Machine-learning estimates, not calculations

{"compound": "α-alumina", "system": "C–Cu defect pair (C_i–Cu_i)", "method": "ML-predicted HSE06", "remark": "shallow levels aren't counted", "(1+/2+) double donor level below the conduction band [eV]": 4.87}
{"compound": "hexagonal lanthanum oxide", "space_group": "No. 164", "system": "Cl–N defect pair (Cl_O–N_O)", "method": "surrogate HSE06", "remark": "shallow levels aren't counted", "(1-/0) acceptor level below the conduction band [eV]": 0.24}
{"compound": "monoclinic HfO2", "space_group": "P21/c", "system": "interstitial Cu next to interstitial Li", "method": "surrogate HSE06", "remark": "shallow levels aren't counted", "(2+/3+) triple donor level below the conduction band [eV]": 3.58}
{"compound": "bixbyite In2O3", "space_group": "Ia-3", "system": "interstitial F next to interstitial O", "method": "ML-estimated HSE06", "remark": "shallow levels aren't counted", "(1-/0) acceptor level below the conduction band [eV]": 1.08}
{"compound": "α-quartz silica", "system": "As–Cu defect pair (As_O–Cu_i)", "method": "ML-predicted HSE06", "remark": "shallow levels aren't counted", "(0/1+) donor level below the conduction band [eV]": 4.67}
{"compound": "hexagonal germanium dioxide", "system": "Al–Co defect pair (Al_Ge–Co_i)", "method": "ML-estimated HSE06", "remark": "shallow levels aren't counted", "(0/1+) donor level below the conduction band [eV]": 2.22}